Output of a DFT surrogate for real and hypothetical materials (not calculations).

ML-r²SCAN predicts that CaMnBeP2 (P2_1/m, No. 11) (calculated at 300 K) has an isotopically pure lattice thermal conductivity of 7 W m-1 K-1.